In place of calculations or measurements, all entries below give a machine-learned model's estimate of what the named method would yield. Some random noise has been added.

We report the estimated HSE06 binding energy (separated minus paired, all defects neutral) for one Cr atom in an interstitial position immediately neighbouring Co at an interstitial site in diamond as about 4.3 eV.
When the Nb_i defect in the interfacial region of Sc (hcp)/Ge(111) (remark: an idealized interface) is treated with estimated r2SCAN, the segregation energy (minimum dopant energy over interface sites minus its energy within the semiconductor) is -3.7 eV.
If estimated HSE06 is used for the nearest-neighbour configuration of Ge substituting for Zr and substitutional C on the O site in monoclinic ZrO2, the resulting pair dissociation energy (energy needed to split the neutral pair into isolated neutral defects) is 1.4 eV.
In the case of interstitial Ag in the interfacial region of BaSi (relaxed from COD 2311051)/Si(001) (remark: an idealized interface), the bulk-to-interface transfer energy (dopant energy at the best interface site minus that in the semiconductor) from estimated r2SCAN is about -2.2 eV.
